Learned estimates of DFT results for materials that may not exist.

According to ML-DFT-r2SCAN, La2 Ru1 S1 Sn1 (P4/mmm) has an ε_1 at 633 nm of 1.